Output of a DFT surrogate for known or invented materials (not simulated directly).

ML-r2SCAN meta-GGA run on CoMg2Ir [C2221] finished: maximum local moment m_max = 1.91 Bohr magnetons
ML-r2SCAN meta-GGA run on MnAl14SiAs16 [Cm] finished: maximum local moment m_max = 4.2 Bohr magnetons